Estimated by a model fitted to DFT

Cu (111) on top of Nb₂O₅ (001) by ML-estimated r²SCAN+rVV10 (remark: this method failed a lab check: work of separation) -> work of separation 0.79 J/m²
CdGeAs₂ (100) on top of Ba₂SnO₄ (001) by ML-estimated r²SCAN+rVV10 -> work of separation 0.83 J/m²
P6/mmm YSi2(11-20) on Pnma TlAgTe(100) by ML-estimated r²SCAN+rVV10 (remark: this method failed a lab check: work of separation) -> work of separation 0.79 J/m²
cubic GeTe (100) on top of Ag₂BaGeS₄ (001) by ML-estimated r²SCAN+rVV10 -> work of separation 0.37 J/m²